Estimates for ideal, clean interfaces

With ML-predicted r2SCAN+rVV10, we obtain for bcc Li(100) on an orthorhombic ThS₂(011) substrate (remark: this method failed a lab check: work of separation) a work of separation per unit area of 1.37 J/m2. Calculations on monoclinic Ni₃Sn₄(100) on a trigonal Ge₂As₂Te₅(0001) substrate with ML-predicted r2SCAN+rVV10 (remark: this method failed a lab check: work of separation) yield a work of separation per unit area of 1.24 J/m2. Calculations on orthorhombic antiperovskite Ba₃GeO(010) on a β-In₂S₃(001) substrate with ML-predicted r2SCAN+rVV10 yield a work of separation per unit area of 1.11 J/m2. Calculations on Bi(0001) on SiO2(0001) (quartz structure) with ML-predicted r2SCAN+rVV10 (remark: this method failed a lab check: a work of adhesion's change between two substrates) yield an interface separation energy of 0.22 J/m2. With ML-predicted r2SCAN+rVV10, we obtain for Pm-3m Ti3InN(110) on Ia-3 La2O3(110) (remark: this method failed a lab check: work of separation) a work of separation per unit area of 2.63 J/m2. Calculations on cubic NdB₆(111) on a cubic BaF₂(111) substrate with ML-predicted r2SCAN+rVV10 (remark: this method failed a lab check: work of separation) yield a work of separation per unit area of 0.59 J/m2. With ML-predicted r2SCAN+rVV10, we obtain for tetragonal MoO₂(100) on a tetragonal CuAl₂(101) substrate a work of separation per unit area of 2 J/m2. Calculations on tetragonal ZrAl₃(101) on a cubic C(100) substrate with ML-predicted r2SCAN+rVV10 (remark: this method failed a lab check: work of separation) yield a work of separation per unit area of 4.19 J/m2. Calculations on orthorhombic NbB(010) on a tetragonal Nb₃Si(100) substrate with ML-predicted r2SCAN+rVV10 yield a work of separation per unit area of 4.15 J/m2.